Estimated by a model fitted to DFT

Q: What does surrogate HSE06 give for the Te$_{O}$–Sr$_{Hf}$ complex in monoclinic HfO$_2$ (P2$_1$/c, No. 14) (remark: shallow levels aren't counted)?
A: The E(0/2+) - E$_{VBM}$ is 1.88 eV.